Estimates, from a fitted model

Columns: ML-estimated band-gap energy [eV]; ML-estimated Debye temperature [K]; ML-estimated static dielectric constant
GeHg$_{3}$Te$_{1.8}$Si$_{0.2}$Cl$_{6}$: 2.87 132 14.3
K0.9Rb0.1I: 5.84 126 4.99
Eu2.99Ba0.01Bi4S9: 1.08 209 34.9
Gd$_{8}$Bi$_{2}$O$_{15}$: 3.60 342 20.5
Tl$_{2}$AlGaTe$_{4}$: 1.13 148 24.2
Cs$_{2}$SnBr$_{5.83}$I$_{0.17}$: 2.83 115 7.2
Bi$_{1.75}$Sb$_{0.25}$Te$_{1.97}$Se$_{1.03}$: 0.25 168 97
CrAsSe$_{3}$: 0.78 226 17.5
Pr$_{0.05}$Nd$_{1.95}$Ru$_{2}$O$_{7}$: 0.35 460 18.6
RuC3S3: 2.44 224 6.5
CuNaO0.04S0.96: 1.87 311 12.2
R$\bar{3}$ Cd$_{6}$Ge$_{6}$O$_{24}$H$_{12}$: 4.35 330 7.3
Gd0.8Y0.2ScO3: 5.84 531 25.2
I4/mmm Hg$_{0.75}$Ag$_{0.25}$F: 2.43 144 13.6
In$_{5}$Ga$_{2}$Sb$_{7}$: 0.26 219 16.6
R$\bar{3}$ MnPSe$_{2.85}$S$_{0.15}$: 2.35 199 9.7
Ce0.05ScSm0.95O3: 5.30 521 24.5
CsDy$_{0.94}$Er$_{0.06}$ZnTe$_{3}$: 1.73 149 12.1
V$_{2}$O$_{2.7}$Nb$_{0.3}$: 0.13 573 15.0
SrGa$_{2}$S$_{4}$ (strontium thiogallate): 3.98 290 9.1
Cu$_{8}$SnS$_{6}$: 1.24 269 13.4
Cmcm Li$_{2}$Ge$_{2}$S$_{5}$: 3.24 294 8.2
RbSbO$_{2}$: 2.96 201 8.8
La0.06Eu0.94CrO4: 1.43 370 13.4